Estimated by a model fitted to DFT

Compound & System & Functional & Remark & Acceptor ionization energy (0/−) [eV] \\
\hline
baddeleyite-type hafnia & Li-Ta pair (Li$_\text{i}$–Ta$_\text{Hf}$) & ML-HSE06 & shallow levels aren't counted & 5.58 \\